Please note that all values here are machine-learned estimates of the indicated method's results, not actual calculations or measurements. Some random noise has been added.

The segregation energy obtained with ML-estimated r²SCAN for ScSn2 on Si(110) with an extra W atom between lattice sites at the interface (remark: an idealized interface) is -2.14 eV.
The binding energy of the complex for neutral defects (> 0 is attractive) for Co on Ti's site next to S on O's site in anatase TiO2 (I41/amd), according to ML-estimated HSE06, is 1.27 eV.
This section concerns the vanadium interstitial at the junction of ZrSi and Si(110) (remark: an idealized interface), whose dopant segregation energy in ML-estimated r²SCAN is -2.4 eV.
With the ML-estimated HSE06 functional, the E<sub>bind</sub> for neutral defects (> 0 is attractive) for interstitial Fe adjacent to Cl replacing O in hafnium orthosilicate (I4<sub>1</sub>/amd) works out to -0.68 eV.
For a system consisting of LiF(110) (rock salt structure) covered first with 3.8 atoms/nm² of Cl and then with Mg(0001) (remark: not checked against measurements), the ML-estimated r²SCAN interfacial work of separation (both surfaces relaxed, impurity retained by the one that binds it more strongly) is 0.7 J m⁻².
For the Pd(111)-on-PdCoO2(01-12) (delafossite structure) interface carrying an amount of C equivalent to 0.81 ML (remark: this method has passed no lab check, and failed one on pairs that react), the separation energy per unit area (after relaxation, impurity kept on the side that minimizes the energy) at the ML-estimated r²SCAN+rVV10 level of theory is 1.9 J m⁻².
Modelling O<sub>i</sub>-O<sub>i</sub> in theta-Al<sub>2</sub>O<sub>3</sub> with ML-estimated HSE06, one finds that the association energy (> 0 is attractive) for neutral defects is 0.9 eV.
Modelling Cu at an interstitial site added to the N4V cluster in silicon (Si) with ML-estimated HSE06, one finds that the interstitial binding energy (relative to the existing neutral cluster and a distant neutral interstitial, positive if bound) is 0.6 eV.
ML-estimated HSE06 pair binding energy (neutral charge states, negative if unbound) for the nearest-neighbour configuration of a single O atom replacing Se and the B_W substitutional defect in WSe2 monolayer: 0.3 eV.
The value we adopt for the ML-estimated HSE06 binding energy for neutral defects (> 0 is attractive) of C on N's site next to interstitial Ta in BN (F-43m) is 5.14 eV.
For a system consisting of one S atom in an interstitial position at the interface between Y3Si5 and Ge(111) (remark: an idealized interface), the ML-estimated r²SCAN interfacial segregation energy (energy at the preferred interface site, taking the semiconductor interior as zero) is -2.18 eV.
